{"compound": "glassy germanium-selenium (45 at.% Ge and 55 at.% Se)", "method": "ML-r2SCAN+D3", "remark": "a learned potential made the glass", "formation energy [eV/atom]": -0.16}
{"compound": "glassy Y₂₁.₇Al₁₄.₆Si₃.₁O₆₀.₆", "method": "ML-r2SCAN", "remark": "a learned potential made the glass", "formation energy [eV/atom]": -3.46}
{"compound": "glassy gallium-germanium-selenium (7 at.% Ga, 26 at.% Ge and 67 at.% Se)", "method": "ML-r2SCAN+D3", "remark": "a learned potential made the glass", "formation energy [eV/atom]": -0.23}
{"compound": "glassy Ti₂₁.₆Si₁₃.₈O₅₁.₆N₁₂.₉", "method": "ML-r2SCAN", "remark": "a learned potential made the glass", "formation energy [eV/atom]": -2.52}
{"compound": "glassy Si₂₆Ta₄.₁Al₄.₁O₆₀.₅N₅.₃", "method": "ML-r2SCAN", "remark": "a learned potential made the glass", "formation energy [eV/atom]": -2.74}
{"compound": "glassy germanium-antimony-selenium (20 at.% Ge, 61 at.% Sb and 19 at.% Se)", "method": "ML-r2SCAN+D3", "remark": "a learned potential made the glass", "formation energy [eV/atom]": -0.01}
{"compound": "glassy Mg/Y-doped SiO₂ (17 cation % Mg and 3 cation % Y)", "method": "ML-r2SCAN", "remark": "a learned potential made the glass", "formation energy [eV/atom]": -2.93}
{"compound": "amorphous Ge21Sb21Si11Se25Te22", "method": "ML-r2SCAN+D3", "remark": "a learned potential made the glass", "formation energy [eV/atom]": -0.04}
{"compound": "amorphous Mg60Si24Sc16 oxide", "method": "ML-r2SCAN", "remark": "a learned potential made the glass", "formation energy [eV/atom]": -3.04}
{"compound": "glassy (Ga₀.₉₅La₀.₀₅)₂O₃", "method": "ML-r2SCAN", "remark": "a learned potential made the glass", "formation energy [eV/atom]": -2.32}
{"compound": "glassy Ga₄₄.₁O₃₅.₂N₂₀.₇", "method": "ML-r2SCAN", "remark": "a learned potential made the glass", "formation energy [eV/atom]": -1.64}
{"compound": "glassy silicon-antimony-sulfur (43 at.% Si, 13 at.% Sb and 44 at.% S)", "method": "ML-r2SCAN+D3", "remark": "a learned potential made the glass", "formation energy [eV/atom]": -0.31}